Estimated by a model fitted to DFT

Within estimated HSE06, the complex formed by a sodium-on-hafnium substitution and a scandium-on-hafnium substitution in hafnium zirconium oxide HfZrO4 (space group Pc) (chemically ordered alloy) (remark: shallow levels aren't counted) is found to have a transition level above valence band (-1/-2) of 1.33 eV.
Within estimated HSE06, interstitial Cu next to interstitial Li in diamond cubic Si (space group Fd-3m) (remark: shallow levels aren't counted) is found to have a transition level above valence band (+1/0) of 0.93 eV.
The complex formed by a lanthanum-on-cerium substitution and a nitrogen-on-oxygen substitution in fluorite CeO2 was studied in ML-predicted HSE06 (remark: shallow levels aren't counted), where its transition level above valence band (+6/+4) equals 0.68 eV.
The complex formed by an oxygen-on-selenium substitution and a titanium-on-tungsten substitution in 2H-WSe2 (space group P63/mmc) was studied in ML-predicted HSE06 (remark: shallow levels aren't counted), where its transition level above valence band (-1/-2) equals 0.73 eV.
Within surrogate HSE06, Ti on Al's site next to W on Al's site in α-Al2O3 (space group R-3c) (remark: shallow levels aren't counted) is found to have a transition level above valence band (-1/-2) of 6.98 eV.
Within surrogate HSE06, the complex formed by an oxygen vacancy defect and the lithium interstitial in cuprite Cu2O (remark: shallow levels aren't counted) is found to have a transition level above valence band (+1/0) of 1.74 eV.
The complex formed by a substitutional chlorine dopant and the hydrogen interstitial in Ge was studied in estimated HSE06 (remark: shallow levels aren't counted), where its transition level above valence band (+2/+1) equals 0.39 eV.
The complex formed by a silicon-on-oxygen substitution and a tin vacancy defect in rutile SnO2 (space group P42/mnm) was studied in ML-estimated HSE06 (remark: shallow levels aren't counted), where its transition level above valence band (+5/+4) equals 0.69 eV.
The complex formed by a rhenium-on-aluminum substitution and a tin-on-aluminum substitution in aluminum nitride AlN was studied in surrogate HSE06 (remark: shallow levels aren't counted), where its transition level above valence band (+3/+2) equals 1.65 eV.
Within ML-predicted HSE06, the complex formed by a bromine-on-oxygen substitution and a scandium-on-beryllium substitution in wurtzite BeO (remark: shallow levels aren't counted) is found to have a transition level above valence band (-1/-2) of 8.59 eV.
The complex formed by an aluminum-on-silicon substitution and a nitrogen-on-oxygen substitution in α-quartz SiO2 (space group P3221) was studied in ML-estimated HSE06 (remark: shallow levels aren't counted), where its transition level above valence band (+2/+1) equals 0.9 eV.
The complex formed by a boron vacancy defect and the cobalt interstitial in zinc blende BN was studied in surrogate HSE06 (remark: shallow levels aren't counted), where its transition level above valence band (+2/+1) equals 0.35 eV.